Machine-learning estimates, not calculations

formula & space group & case & method & association energy for E$_{F}$ at midgap (energy released on pairing) [eV] \\
\hline
alpha-quartz SiO$_{2}$ & P3$_{2}$21 & (B$_{Si}$ + Cu$_{i}$) complex & ML-estimated HSE06 hybrid DFT & 1.67 \\